K2Li3Y5O10 (Cmmm), (110)-oriented surface / ML-r2SCAN+rVV10 / valence band maximum below the vacuum level 4.45 eV
TlScHf2S6 (P-31m), Sc(i) center / ML-DD-RSH-CAM (remark: further charges may be stable) / (+1/0) level relative to the valence band maximum 2.30 eV
zinc(0001)–potassium bromide (110) interface / ML-r2SCAN+rVV10 with HSE06 band edges / Ec − EF at the interface 2.50 eV
palladium disulfide (001) on an antimony selenide (100) substrate / ML-r2SCAN+rVV10 with HSE06 band edges / valence band lineup (PdS2 measured from Sb2Se3) 0.29 eV
K2Co(SO4)2·6H2O (P21/c) / ML-HSE06 / predicted Eg 5.25 eV
Cu2CdInAlS5 (P1) / ML-r2SCAN / r2SCAN high-frequency relative permittivity 6.78
ZrIrSb (F-43m), at a temperature of 300 K / ML-r2SCAN / isotopically pure κph 19.8 W/mK
barium in contact with gallium nitride (000-1) / ML-r2SCAN / interfacial energy γ 0.75 J m⁻²
solid solution of oxygen in silver at a temperature of 900 K / ML-r2SCAN / Gibbs free energy of grain boundary segregation -0.32 eV
Li3Zn2SbO6 (C2/m), Pd(Zn) center / ML-r2SCAN with HSE06 band edges (remark: further charges may be stable) / (0/−1) level relative to the valence band maximum 4.19 eV
barium hexafluoronickelate(IV) (10-10) on a LiC(011) substrate / ML-r2SCAN+rVV10 with HSE06 band edges / valence band lineup (BaNiF6 measured from LiC) -2.36 eV
titanium nitride (001)–lanthanum gallate (010) interface / ML-r2SCAN+rVV10 (remark: this method failed a lab check) / ideal work of separation (W_sep) 2.12 J m⁻²
Rb3Gd2ScO6 (C2/m) / ML-r2SCAN+rVV10 / bulk elastic modulus 95 GPa
Rb2NiPd2S4 (Fmmm) / ML-r2SCAN / r2SCAN high-frequency relative permittivity 6.39
C14H30N2O14 (Cmc21) / ML-r2SCAN+rVV10 / predicted Eg 5.40 eV
BeB16N16 (P3m1), N vacancy (V(N)) diffusion, ion charge: -3, path: the easiest / ML-HSE06 on a learned potential's paths / migration barrier 4.12 eV